formula; space group; theory; remark; result
Zn(10-10) contact to single-layer Bi2Se3; -; ML-r2SCAN+rVV10; -; unrelaxed work of separation 0.42 J/m²
Ti2Co2O7 deposited on InGaAs2; -; ML-r2SCAN with hybrid band edges; "a learned potential made the glass; this method failed a lab check"; electron barrier 1.53 eV
RaSc2S2; I41/amd; ML-r2SCAN+rVV10; -; mean linear thermal expansion at 300 K 10.7 ppm/K
Fd-3m Si(111)/P63mc ZnS(10-10) [4H polytype]; -; ML-r2SCAN+rVV10; this method failed a lab check; work of separation 1.45 J/m²
P2/c ZnWO4(010) on Pnma CsPbBr3(010); -; ML-r2SCAN+rVV10 with HSE06 band edges; -; valence offset (film less substrate) -2.54 eV
As2PdTe2; C2; ML-r2SCAN; -; shear modulus 20.0 GPa
O9RbY3Zr2; P21/m; ML-r2SCAN; -; electronic permittivity 3.87
silicon zirconium oxynitride glass (Zr/(Si+Zr) = 0.25, N/(N+O) = 0.32); -; ML-r2SCAN+rVV10; a learned potential made the glass; formation energy -2.43 eV/atom